Compound  Symmetry  Theory  Energy separation between the two highest valence bands [eV]
Rb₃PaPo₄  Cmmm, no. 65  ML-r2SCAN+rVV10  0.233
Na₃Ag₃Sb₂  R-3m, no. 166  ML-r2SCAN+rVV10  0.001
Ba2BiYO5  Cmc21  ML-r²SCAN  0.084
Sr2ErInSe5  Cmc21  ML-r2SCAN+rVV10  0.004
Ba(SSnN)₂  C2/c, no. 15  ML-r²SCAN  0.061
CsSbCl4  P21  ML-r²SCAN  0.039
Rb13InSb6I5F27  P-1  ML-r2SCAN+rVV10  0.352
BaZrSe3  C2/m  ML-r2SCAN+rVV10  0.116
Tb2Si4CN6  P21/c  ML-r²SCAN  0.001
Rb₄YNp₃O₁₂  C2, no. 5  ML-r2SCAN+U  0.258
RbKPbBr6  P-1  ML-r2SCAN+rVV10  0.007
Ba3Sr3TiZn6O14  I4/mcm  ML-r2SCAN+rVV10  0.003